* InZrTe2 (space group P-3m1): ML-r²SCAN+rVV10 ħω_p 3.43 eV
* Sc2Rh4FeAl (space group #123): ML-DFT (r2SCAN) ħω_p 2.99 eV
* TaNiB (space group #63): ML-DFT (r2SCAN) ħω_p 3.51 eV
* Sc2Fe3In (space group #166): ML-DFT (r2SCAN) ħω_p 2.66 eV
* Ca3Ag4Ti4 (space group #82): ML-DFT (r2SCAN) ħω_p 1.53 eV
* AgIn4F12 (space group I4/mmm): ML-DFT (r2SCAN) ħω_p 2.47 eV
* ZrTi3In3Cu4 (space group #44): ML-DFT (r2SCAN) ħω_p 1.94 eV
* Mg8In5Sn (space group #82): ML-DFT (r2SCAN) ħω_p 4.39 eV
* Sr2Ca2InSnPd12 (space group #99): ML-DFT (r2SCAN) ħω_p 3.35 eV
* AcNb6Co6Pd5 (space group #109): ML-DFT (r2SCAN) ħω_p 2.14 eV
* Ac3Ce6As12Pd2Pt4 (space group #99): ML-DFT (r2SCAN) ħω_p 1.96 eV
* Y5Zn9Cr2Ge2C3 (space group Cm): ML-DFT (r2SCAN) ħω_p 1.99 eV
* TiHf2 (space group #69): ML-DFT (r2SCAN) ħω_p 3.56 eV
* ScGaSn2 (space group #123): ML-DFT (r2SCAN) ħω_p 6.69 eV
* Y12UAl4Ga3Pd (space group #99): ML-DFT (r2SCAN) ħω_p 1.79 eV
* Hf6Ni2Cu (space group #71): ML-DFT (r2SCAN) ħω_p 1.93 eV